## Pt/SiGe(110) interface
ML-r²SCAN with HSE06 band edges results
remark: this method failed a lab check
ΦBn: 0.83 eV

## Au2BaZn(10-14) surface (R-3m)
ML-r²SCAN results
work function: 2.97 eV

## strontium monoxide (Fm-3m), O vacancy hopping, ion charge: -2, path: the easiest
ML-r²SCAN on a learned potential's paths results
Em: 1.65 eV

## AlRu4Si3(100) surface (Pmmm)
ML-RPBE results
RPBE ΔE_ads(*O): 0.03 eV

## ClF2Ho (R-3m)
ML-HSE06+D3 results
formation enthalpy: -3.77 eV atom⁻¹

## NbV2B6 (P6/mmm)
ML-PBEsol + SOC results
bulk resistivity at room temperature: 11.0 μΩ-cm

## BiBr6RbTl2 (R3)
ML-HSE06 results
predicted band gap: 3.88 eV

## Ir(001) on ZnO(10−10) (wurtzite structure)
ML-r²SCAN+rVV10 with HSE06 band edges results
ΦBn: 0.46 eV

## Zn4PNCl2 (I-42m)
ML-r²SCAN+rVV10 results
electron effective mass: 0.246 m_e

## FeHNb2O7(10-1) surface (P2_1/c), from the bulk band edges
ML-HSE06 results
VBM depth below vacuum: 8.44 eV

## ClMoReS3 (P-1)
ML-r²SCAN+rVV10 results
mh: 1.60 m_e

## a-Hf0.7B0.3O1.85–monolayer WS2 interface
ML-r²SCAN with hybrid band edges results
remark: a learned potential made the glass; this method failed a lab check
CBO (Hf0.7B0.3O1.85 relative to WS2): 1.97 eV

## In3Li15Te20V (C2/m)
ML-r²SCAN+rVV10 results
ħω_p: 1.62 eV

## film of Ir(001) on Mo5Si3(101) (W5Si3 type)
ML-r²SCAN+rVV10 results
remark: this method failed a lab check
ideal work of separation (W_sep): 5.47 J/m^2

## Hf3In deposited on a-SiO2
ML-r²SCAN results
remark: a learned potential made the glass; this method failed a lab check
effective workfunction Φ_eff: 3.93 eV

## Cd3Te4Zn (P-43m), Ge_Cd
ML-r²SCAN+rVV10 with HSE06 band edges results
remark: further charges may be stable
(0/+) defect level above the top of the valence band: 0.76 eV

## Cs3In7Rb6Sb11 (P1)
ML-r²SCAN+rVV10 results
electron effective mass: 1.53 m_e

## crystalline Ta3TiN4 deposited on a-ZrO2, with 4.5 O/nm² at the interface
ML-r²SCAN results
remark: a learned potential made the glass; this method failed a lab check
effective workfunction Φ_eff: 4.41 eV

## GeTe4Zn2(01-13) surface (P-3m1)
ML-r²SCAN+rVV10 results
specific surface energy: 0.22 J/m^2

## HfMo2(110)/Hf2S(0001) interface
ML-r²SCAN+rVV10 results
remark: this method failed a lab check
separation work: 4.53 J/m^2

## NaNbO3/PbTiO3 on CaZr0.75Ti0.25O3(001)
an ML model of a dielectric-dependent hybrid + SOC results
remark: this method failed a lab check
conduction band step from NaNbO3 to PbTiO3: 0.20 eV

## F6Ge3H3LiTl2 (R3m)
ML-r²SCAN+rVV10 results
mh: 1.07 m_e

## amorphous Si0.81Sc0.19O1.32N0.39
ML-r²SCAN results
remark: a learned potential made the glass
energy of formation per atom: -2.55 eV atom⁻¹

## amorphous (Bi2O3)0.724(PbO)0.276
ML-r²SCAN+rVV10 results
remark: a learned potential made the glass
elastic modulus: 34.5 GPa